Crystal; Symmetry; Theory; Result
LiScP2O7; P21, No. 4; ML-DFT (r2SCAN); largest shear thickness coupling k2 1 %
SrZnAu; Pnma, No. 62; ML-DFT (r2SCAN); interband ε2 (2 eV) 15
Zr2IrPd3In2; P3m1, No. 156; ML-DFT (r2SCAN); lowest plasma frequency 3.1 eV
Ta4CrC5; Amm2, No. 38; ML-DFT (r2SCAN); resistivity times mean free path along worst axis 40 ×10⁻¹⁶ Ω m²